Estimates for ideal, clean interfaces

With ML-r²SCAN+rVV10, we obtain for Pm-3m CuAu3(100) on P63/mmc InGaO3(11-20) (remark: this method failed a lab check: work of separation) a work of separation of 1.47 J/m².

With ML-r²SCAN+rVV10, we obtain for monoclinic Ta<sub>2</sub>Te<sub>3</sub>(20-1) deposited on tetragonal FePd(101) a work of separation of 1.2 J/m².

Calculations on cubic La(110) deposited on orthorhombic Ge<sub>2</sub>ON<sub>2</sub>(110) with ML-r²SCAN+rVV10 (remark: this method failed a lab check: work of separation) yield a work of separation of 3.67 J/m².

Calculations on orthorhombic ZrTe<sub>5</sub>(010) deposited on cubic AlAs(111)A with ML-r²SCAN+rVV10 (remark: this method failed a lab check: work of separation) yield a work of separation of 0.42 J/m².

With ML-r²SCAN+rVV10, we obtain for tetragonal Zr<sub>2</sub>Ni(110) deposited on fcc Cu(100) a work of separation of 3.41 J/m².

Calculations on bcc Mo(110) deposited on tetragonal Hf<sub>2</sub>Si(211) with ML-r²SCAN+rVV10 yield a work of separation of 4.9 J/m².

Calculations on tetragonal Nb<sub>4</sub>O<sub>5</sub>(101) deposited on hexagonal SrCuAs(10-10) with ML-r²SCAN+rVV10 (remark: this method failed a lab check: work of separation) yield a work of separation of 1.51 J/m².

Calculations on cubic TiC(100) deposited on chalcopyrite CuInTe<sub>2</sub>(001) with ML-r²SCAN+rVV10 (remark: this method failed a lab check: work of separation) yield a work of separation of 0.97 J/m².